# Surrogate-model predictions for real and hypothetical materials (not first-principles results)

At the ML-r2SCAN+rVV10 level, monoclinic Tl4ThTe4 (C2/m) shows an effective hole mass of 0.6 m₀.
According to ML-r2SCAN+rVV10, GeTeSe2 (P1) has an effective hole mass of 0.9 m₀.
At the ML-r2SCAN+rVV10 level, monoclinic C12H21F2NO3Se (P21) shows an effective hole mass of 13 m₀.
According to ML-r2SCAN+rVV10, averaged at 300 K, NaBiMo2O8 (C2/c) has an average effective mass of holes of 1.5 m₀.
At the ML-r²SCAN level, orthorhombic calcium pentafluoroaluminate (CaAlF5) (Immm) shows an effective hole mass of 6 m₀.
At the ML-r2SCAN+U level, monoclinic Tl2VO4 (P21/m) shows an effective hole mass of 1.8 m₀.
At the ML-r2SCAN+rVV10 level, monoclinic Ge9H18S2Se (P21) shows an effective hole mass of 3.0 m₀.
According to ML-r2SCAN+U, triclinic Na3FeCo3O8 (P-1) has an effective hole mass of 5 m₀.
According to ML-r²SCAN, rhombohedral BaMg(SeO4)2 (R3) has an effective hole mass of 7 m₀.
According to ML-r2SCAN+rVV10, trigonal Fr3Bi2Cl9 (P-3m1) has an effective hole mass of 1.2 m₀.
At the ML-r2SCAN+U level, Ba3Sr2CaO6 (C2/m) shows an effective hole mass of 1.5 m₀.
According to ML-r2SCAN+rVV10, K5AuO2Se (P42/mnm) has an effective hole mass of 7 m₀.
At the ML-r2SCAN+U level, monoclinic AlZnFeSnS6 (Pc) shows an effective hole mass of 4 m₀.
At the ML-r²SCAN level, rhombohedral La4Hf3O12 (R-3) shows an effective hole mass of 4 m₀.
According to ML-r2SCAN+rVV10, triclinic Sr(NH3)2S2 (P-1) has an effective hole mass of 2.1 m₀.
At the ML-r2SCAN+rVV10 level, Cd4TiO6 (Cc) shows an effective hole mass of 2.9 m₀.
According to ML-r²SCAN, orthorhombic LiBiZnO4 (Imma) has an effective hole mass of 2.6 m₀.
According to an ML model of a calculation of effective masses (r2SCAN on HSE06's structure, without spin-orbit coupling), Li2InBSe4 (Pc) has an average effective mass of holes of 1.0 m₀.
At the ML-r²SCAN level, KMg4(AsO4)3 (R-3m) shows an effective hole mass of 5 m₀.
According to ML-r2SCAN+U, MgTiSn(PO4)3 (R3c) has an effective hole mass of 26 m₀.
According to ML-r2SCAN+rVV10, C7H5F2NO (P21) has an effective hole mass of 7 m₀.
At the ML-r²SCAN level, Sr2BiO2(AsO4) (Cmc21) shows an effective hole mass of 4 m₀.
According to ML-r²SCAN, monoclinic BaSr(CO3)2 (C2/c) has an effective hole mass of 3.2 m₀.
At the ML-r2SCAN+U level, Li2V4O11 (P-1) shows an effective hole mass of 6 m₀.
At the ML-r²SCAN level, orthorhombic Sc2GeO4F2 (Pnma) shows an effective hole mass of 2.6 m₀.
According to ML-r²SCAN, rhombohedral lithium scandate (LiScO2) (R-3m) has an effective hole mass of 1.7 m₀.
According to ML-r²SCAN, KCa2MnH6 (Fm-3m) has an effective hole mass of 20 m₀.
According to ML-r2SCAN+rVV10, orthorhombic Cs2NaPdS2 (Pnnm) has an effective hole mass of 4 m₀.
According to ML-HSE06 with spin-orbit coupling where it matters, averaged at 300 K, over all directions, YMg3As3 (Pnma) has an average hole effective mass (HSE06) of 0.4 m₀.
At the ML-r2SCAN+rVV10 level, monoclinic C3H4N4O (P21/c) shows an effective hole mass of 7 m₀.
According to ML-HSE06 with spin-orbit coupling where it matters, averaged at 300 K, over all directions, cubic B12Al3BiP16 (I-43m) (carriers: holes) has an average hole effective mass (HSE06) of 0.5 m₀.
According to ML-r2SCAN+rVV10, LiScAuAl (F-43m) has an effective hole mass of 0.5 m₀.